Machine-learning estimates, not calculations

## HfO2 (Pca21), Ti on Hf's site next to interstitial Li
estimated HSE06 results
remark: shallow levels aren't counted
(+/2+) double donor level above the valence band: 0.45 eV